These calculated values have been blurred a little, so none is exact

approximate HSE06 run on m-HfO2, H interstitial defect adjacent to S on the O site (H_i–S_O) (remark: a level of S_O–H_i may be missing) finished: binding energy of the complex for (S_O-H_i)⁺ from S_O⁰ + H_i⁺ (isolated defects minus complex) = -0.13 eV
approximate HSE06 run on 4H-SiC, Si on the C site adjacent to Mg on the Si site (Si_C–Mg_Si) finished: binding energy of the complex for (Mg_Si-Si_C)⁰ from Mg_Si⁰ + Si_C⁰ (isolated defects minus complex) = 1.61 eV
approximate HSE06 run on GaN, Mn on the Ga site adjacent to Al on the Ga site (Mn_Ga–Al_Ga) finished: (-/0) level relative to the valence band maximum = 1.63 eV